ML estimates for real and hypothetical materials (not calculations).

Crystal & Symmetry & Theory & Resistivity–mean free path product (ρλ) [×10⁻¹⁶ Ω m²] \\
\hline
Ca5Ni & C2/m, no. 12 & ML-r2SCAN meta-GGA & 24.2 \\
Sr2BaPd2Pt7 & R-3m, no. 166 & ML-r2SCAN meta-GGA & 20.1 \\